Surrogate-model predictions

- rhombohedral ZnSnF₆(01-12) deposited on orthorhombic TlF(100): ML-predicted r2SCAN+rVV10 ideal work of separation (W_sep) 0.3 J m⁻²
- Fm-3m Ag(111) on I4/mmm Ca2ZnN2(001): ML-predicted r2SCAN+rVV10 (remark: this method failed a lab check: work of separation) ideal work of separation (W_sep) 0.89 J m⁻²